Approximate values from a learned model for materials that may not exist.

formula & symmetry & theory & mean electron mass [m_e] \\
\hline
ZnCN₃H₆I₃ & Cc & ML-r²SCAN+rVV10 & 0.59 \\